A fitted model's guesses for known or invented materials.

When the junction between AlGaN (Al content 43.75%) and In₀.₂₅Al₀.₅Ga₀.₂₅N, pseudomorphic on Al₀.₀₆₂₅Ga₀.₉₃₇₅N(0001) is calculated with ML-HSE06+SOC (remark: this method failed a lab check), the Ev(Al₀.₄₃₇₅Ga₀.₅₆₂₅N) - Ev(In₀.₂₅Al₀.₅Ga₀.₂₅N) is -0.2 eV.
We ran ML-HSE06+SOC on the junction between Al₀.₁₂₅Ga₀.₈₇₅As₀.₇₅Sb₀.₂₅ and AlSb, pseudomorphic on GaAs(110) (remark: this method failed a lab check) and found that its Ev(Al₀.₁₂₅Ga₀.₈₇₅As₀.₇₅Sb₀.₂₅) - Ev(AlSb) is -0.4 eV.
We ran ML-HSE06+SOC on ZnSe0.625Te0.375/Hg0.4375Mg0.5625Se on In0.8125Ga0.1875P(001) (remark: this method failed a lab check) and found that its Ev(ZnSe₀.₆₂₅Te₀.₃₇₅) - Ev(Hg₀.₄₃₇₅Mg₀.₅₆₂₅Se) is 0.5 eV.
We ran ML-HSE06+SOC on the junction between In₀.₆₈₇₅Al₀.₁₈₇₅Ga₀.₁₂₅P and In₀.₁₂₅Al₀.₈₁₂₅Ga₀.₀₆₂₅As₀.₆₂₅P₀.₂₅Sb₀.₁₂₅, pseudomorphic on AlAs₀.₆₂₅P₀.₃₇₅(110) (remark: this method failed a lab check) and found that its Ev(In₀.₆₈₇₅Al₀.₁₈₇₅Ga₀.₁₂₅P) - Ev(In₀.₁₂₅Al₀.₈₁₂₅Ga₀.₀₆₂₅As₀.₆₂₅P₀.₂₅Sb₀.₁₂₅) is -0.3 eV.